- intermetallic Sc$_{8}$RhCu$_{2}$ (space group C2/m, #12): ML-DFT-r2SCAN ρλ 50 ×10⁻¹⁶ Ω m²
- intermetallic RhNb$_{3}$Mo (space group P-1, #2): ML-DFT-r2SCAN ρλ 11 ×10⁻¹⁶ Ω m²
- intermetallic La$_{2}$RhZn$_{8}$ (space group P4/mmm, #123): ML-DFT-r2SCAN ρλ 17 ×10⁻¹⁶ Ω m²
- Mo4Ni2C (space group Fd-3m): ML-DFT-r2SCAN ρλ 12 ×10⁻¹⁶ Ω m²
- Ti2MnPd (space group P21/m): ML-DFT-r2SCAN ρλ 15 ×10⁻¹⁶ Ω m²
- Ta2MnB6 (space group P6/mmm): ML-DFT-r2SCAN ρλ 13 ×10⁻¹⁶ Ω m²
- Hf$_{3}$Mn$_{2}$SiAs$_{4}$Pd$_{9}$ (space group Pm, #6): ML-DFT-r2SCAN ρλ 41 ×10⁻¹⁶ Ω m²
- intermetallic Sr$_{2}$ZnRu$_{3}$Ga$_{4}$ (space group P-4m2, #115): ML-DFT-r2SCAN ρλ 21 ×10⁻¹⁶ Ω m²
- intermetallic TiNbAl$_{2}$ (space group I-4m2, #119): ML-DFT-r2SCAN ρλ 13 ×10⁻¹⁶ Ω m²
- intermetallic LaAgPd$_{4}$Pt$_{3}$ (space group Cmmm, #65): ML-DFT-r2SCAN ρλ 12 ×10⁻¹⁶ Ω m²
- VPd9In2 (space group P4/mmm): ML-DFT-r2SCAN ρλ 19 ×10⁻¹⁶ Ω m²
- BaZrMg6 (space group Cm): ML-DFT-r2SCAN ρλ 28 ×10⁻¹⁶ Ω m²